Output of a DFT surrogate for materials that may not exist (not first-principles results):

Within ML-r²SCAN+rVV10 with HSE06 band edges, a film of cubic RbBr (100) on cubic CaS (100) is found to have a valence band offset ΔEv (positive if lower in CaS) of -1.7 eV.
Within ML-r²SCAN+rVV10 with HSE06 band edges, P63/mmc C(0001) on Pa-3 MgTe2(110) (remark: this method failed a lab check) is found to have a barrier height ΦBn of 0.8 eV.
a film of zinc-blende BeTe (110) on tetragonal K2HgO2 (001) was studied in ML-r²SCAN+rVV10 with HSE06 band edges, where its valence band offset ΔEv (positive if lower in K2HgO2) equals -1.0 eV.
Within ML-HSE06+SOC, the junction between AlAs1−xSbx (x = 0.5) and In0.5Al0.5As0.5Sb0.5 (substrate: InP(001)) (remark: this method failed a lab check) is found to have a valence band offset ΔEv (positive if lower in In0.5Al0.5As0.5Sb0.5) of -0.4 eV.